ML estimates for possibly hypothetical materials.

ML-r2SCAN run on BiGaZr5 (Pm) finished: ε2 at 5 eV excluding the intraband (Drude) term = 9
ML-r2SCAN run on InZr4C2P (P-6m2) finished: ε2 at 5 eV excluding the intraband (Drude) term = 10
ML-r2SCAN run on Si5MgSb2 (I4/mcm) finished: ε2 at 5 eV excluding the intraband (Drude) term = 12
ML-r2SCAN run on Mg2AuFe (P63/mmc) finished: ε2 at 5 eV excluding the intraband (Drude) term = 4.6